# Values estimated by a neural network for possibly hypothetical materials

orthorhombic RbGd2CuS4 (Cmcm, #63), (011) slab, from the bulk band edges
functional: ML-hybrid DFT (HSE06)
E_vac − E_CBM: 3.09 eV

La2MgY3As4 (P-4m2)
functional: ML-DFT (r2SCAN)
ε2 at 2 eV excluding the intraband (Drude) term: 6.9

CsAuZn2 (R3m)
functional: ML-DFT (r2SCAN)
imaginary part of the dielectric constant at a wavelength of 633 nm: 7.8

monoclinic V2MoTe6 (C2/m, #12)
functional: ML-r2SCAN+rVV10
product of resistivity and mean free path: 116 ×10⁻¹⁶ Ω m²

hexagonal GdTa3Ti2Si6 (P6/mmm, #191)
functional: ML-DFT (r2SCAN)
product of resistivity and mean free path: 25.1 ×10⁻¹⁶ Ω m²

Sr3Bi2RuO9 (P-1)
functional: ML-DFT (r2SCAN)
paramagnetic Curie–Weiss temperature: -83 K

tetragonal RbSi (I41/acd, #142), for T = 300 K
functional: ML-DFT (r2SCAN)
κL,c: 0.50 W/mK

Ca3Y2UO9 (P-3m1)
functional: ML-DFT (r2SCAN)
mh* (ab plane): 2.04 m0